Predictions of a model fitted to DFT for possibly hypothetical materials

* Ba2NiSn (Cmcm): ML-r²SCAN predicted bandgap 0.00 eV